Surrogate-model predictions

Compound & Symmetry & System & Theory & E$_{bind}$ (positive if bound) for neutral defects [eV] \\
\hline
HfO2 & Pca21 & Al on Hf's site next to a vacancy of Hf & estimated hybrid DFT (HSE06) & 1.16 \\